Machine-learning estimates, not calculations

* cubic LaRu2(110)/half-Heusler YNiSb(110): surrogate r2SCAN+rVV10 (remark: this method failed a lab check: work of separation) work per unit area to separate the interface into two free surfaces 2.52 J/m^2